A fitted model's guesses for materials that may not exist (not simulated directly)

[ML-r²SCAN+rVV10 with HSE06 band edges] Re(0001) on GaPO4(01−12) (berlinite structure): Schottky barrier Φ_n = 2.6 eV
[ML-r2SCAN] Ca3Rh7Sn2 in R-3m: predicted band gap E_g = 0.0 eV